Values estimated by a neural network for known or invented materials (not first-principles results).

| Formula | Symmetry | Case | Method | Remark | Result |
|---|---|---|---|---|---|
| Ba7PtS6O9 | R-3c | - | ML-GW (G0W0 from r2SCAN) | - | estimated VBM–CBM gap 3.44 eV |
| Zr–As–Sb–Se glass (10 at.% Zr, 45 at.% As, 5 at.% Sb and 40 at.% Se) | - | - | ML-r2SCAN+rVV10 | a learned potential made the glass | volumetric mass density 4.77 g/cm3 |
| Mg6Hf2N6ClF | Fm-3m | - | ML-hybrid DFT (HSE06) | - | estimated VBM–CBM gap 2.66 eV |
| titanium monosilicide (210) (FeB type) covered by scandium trialuminide (111) | - | - | ML-r2SCAN+rVV10 | this method failed a lab check | separation work 2.38 J/m² |
| Sr2TeO5 | Cmcm | - | ML-DFT (r2SCAN) | - | mh* 2.69 m₀ |
| nickel subsulfide (01-12)/cubic strontium zirconate (100) stack | - | - | ML-r2SCAN+rVV10 | this method failed a lab check | ideal work of separation (W_sep) 1.43 J/m² |
| fcc Pd | - | neutral v_Pd defect, at the Pd-rich extreme | ML-DFT (r2SCAN) | - | E_f 1.16 eV |
| Ni3Tc on amorphous Al2O3 with 7 O/nm² between them | - | - | ML-DFT (r2SCAN) | a learned potential made the glass | unrelaxed work of adhesion 1.97 J/m² |
| Mg4NiCu2 | R-3m | - | ML-DFT (r2SCAN) | - | rigidity modulus 35.5 GPa |
| Si0.298N0.702:H glass (6 at.% H, 2.312 g/cc) | - | - | ML-r2SCAN+rVV10 | a learned potential made the glass | formation energy -0.80 eV/atom |
| antimony(01-12)–single-layer zirconium diselenide interface | - | - | ML-r2SCAN+rVV10 | - | rigid work of separation 0.36 J/m² |
| Ni–B–P glass (57 at.% Ni, 14 at.% B and 29 at.% P) | - | - | ML-DFT (r2SCAN) | a learned potential made the glass | volumetric mass density 6.52 g/cm3 |
| Ge–As–Se glass (12 at.% Ge, 47 at.% As and 41 at.% Se) | - | - | ML-r2SCAN with HSE06's shift | a learned potential made the glass; this method failed a lab check | estimated optical band gap (Tauc) 1.30 eV |
| Ni–Si–N glass (34 at.% Ni, 21 at.% Si and 45 at.% N, 2.791 g/cc) | - | - | ML-r2SCAN+rVV10 | a learned potential made the glass | elastic modulus 208 GPa |
| Sr2SnS4(010)/silicon(100) stack | - | - | ML-r2SCAN+rVV10 | this method failed a lab check | ideal work of separation (W_sep) 1.03 J/m² |
| a-ZrO2–crystalline PdBe interface | - | - | ML-DFT (r2SCAN) | a learned potential made the glass; this method failed a lab check | effective workfunction Φ_eff 4.07 eV |
| Mg3Rh2PtSc3 | P-62m | - | ML-DFT (r2SCAN) | - | estimated VBM–CBM gap 0.00 eV |
| Cs4ZrO4 | P21/c | (100) slab | ML-DFT (r2SCAN) | - | E_vac − E_VBM 2.96 eV |
| AlSc2F12 | P-1 | - | ML-r2SCAN+U+rVV10 | - | electron band mass 11.9 m₀ |
| Rb2CaCl4 | I4/mmm | - | ML-r2SCAN+rVV10 | - | mh* 4.4 m₀ |
| Fe–Ni–B glass (81 at.% Fe, 12 at.% Ni and 7 at.% B) | - | - | ML-DFT (r2SCAN) | a learned potential made the glass | formation energy 0.09 eV/atom |
| Ca3ScSn12 | P4/mmm | - | ML-DFT (r2SCAN) | - | intraband plasma frequency 4.87 eV |
| Cu3MoO6 | R-3 | - | ML-r2SCAN+rVV10 | - | static relative permittivity 31.7 |
| amorphous Al52Ti30Co18 oxide | - | - | ML-r2SCAN with HSE06's shift | a learned potential made the glass; this method failed a lab check | estimated optical band gap (Tauc) 4.19 eV |
| Nb6V4As8O45 | P-1 | - | ML-DFT (r2SCAN) | - | mh* 11.9 m₀ |
| AgCs8Cd23Te32 | P-4m2 | - | ML-r2SCAN+rVV10 | - | bulk modulus B0 30.7 GPa |
| GaVO4 | Pa-3 | (100) slab | ML-r2SCAN+U | - | E_vac − E_VBM 8.43 eV |
| MgIrGa2 | Cmcm | neutral v_Ir defect, at the Ir-rich extreme | ML-DFT (r2SCAN) | - | E_f 2.02 eV |
| interface of In0.75Ga0.25As with In0.3125Ga0.6875As0.625Sb0.375 grown on GaSb(001) | - | - | ML-HSE06 + SOC | this method failed a lab check | conduction band step from In0.75Ga0.25As to In0.3125Ga0.6875As0.625Sb0.375 0.26 eV |
| PdThSe2 | P21/c | - | ML-r2SCAN and r2SCAN+rVV10 | - | static relative permittivity 24.6 |
| La3SbS2 | Amm2 | - | ML-DFT (r2SCAN) | - | bulk modulus B0 71 GPa |
| interface of In0.6875Ga0.3125As0.25P0.75 with In0.5Al0.1875Ga0.3125P grown on In0.25Ga0.75As(001) | - | - | ML-HSE06 + SOC | this method failed a lab check | conduction band step from In0.6875Ga0.3125As0.25P0.75 to In0.5Al0.1875Ga0.3125P 0.42 eV |